Surrogate-model predictions

ML-HSE06 gives a nearest-neighbor pair of Re on the Hf site and a Ba atom occupying a Hf site in baddeleyite-type HfO2 (remark: shallow levels aren't counted) a transition level above valence band (-3/-4) of 5.61 eV.
ML-HSE06 gives tantalum replacing an aluminum atom next to substitutional zirconium on the aluminum sublattice in θ-Al2O3 [C2/m] (remark: shallow levels aren't counted) a 0/-1 level, VBM-referenced of 5.65 eV.
ML-HSE06 gives a nearest-neighbor pair of a Be_Si substitution and Al on the C site in 3C-SiC [F-43m] (remark: shallow levels aren't counted) a ε(+3/+1) referenced to the valence band edge of 0.15 eV.
ML-HSE06 gives a Si atom occupying an O site next to a vacancy on the Si site in alpha-quartz SiO2 [P3221] (remark: shallow levels aren't counted) a E(+1/0) − E_VBM of 3.77 eV.